- Na₂Cd₂O₂S (C2/m, no. 12): ML-r²SCAN+rVV10 splitting between the lowest and second-lowest conduction bands 3.0 eV
- Ta2Au8Al (C2/m): ML-r2SCAN meta-GGA electronic DOS g(EF) 0.37 per eV per atom